Estimates, from a fitted model

For each compound: ML-estimated formation enthalpy [eV atom⁻¹]; ML-estimated elastic modulus E [GPa]; ML-estimated shear modulus G [GPa]
SnP₂Se₆: -0.21 29.5 12
Pm-3m Sn₃Al: -0.07 45.1 16
SeSiO4: -1.9 89 37
Ge2FeF7: -2.4 38.5 16
Na₂HN: -0.28 38.8 16
TiMgS₃: -1.5 91 35
BiRu: 0.17 127 48
C2/m Na2TiO3: -2.7 111 43
PrAgF4: -3.3 69 26
Sn₃Yb₅: -0.76 68 27
CdS₄N₈H₆: 0.14 18.9 7.3
La3P11: -0.8 82 33
TlNaTe2: -0.52 22.6 9
P21/c K3AlH6: -0.31 34.2 14
R32 In₇S₁₀: -0.74 51 19
Rb2KPtBr6: -1.4 15.6 6.1